These calculated values have been blurred a little, so none is exact.

Turning to Ge in Rh at 850 K, the approximate r2SCAN minimum segregation energy amounts to -0.8 eV.
Note that the approximate r2SCAN per-defect segregation energy for a Σ3(111) grain boundary in Mo with C in hole 1, in a 2-fold cell is -2.17 eV.
The E$_{bind}$ for E$_F$ = E$_v$ + E$_g$/2 (energy released on pairing) for substitutional Be on the Ga site neighboring substitutional Sc on the Ga site in GaN, according to approximate HSE06, is about -0.2 eV.
Approximate HSE06 | a vacancy of Ge next to a vacancy of Si in zinc-blende SiGe (F-43m, an ordered alloy) (remark: v_Ge–v_Si can rearrange into a lower defect; v_Ge(-3) can rearrange into a lower defect) | E$_{bind}$ for n-type limit, E$_F$ = E$_c$ (energy released on pairing) | 0.78 eV
System: Ge migration by the vacancy mechanism in GaN (P63mc, wurtzite, on Ga's site, paired with a vacancy of Ga, charge -2); functional: approximate r2SCAN; highest transition state energy for dopant hopping: 3.00 eV.
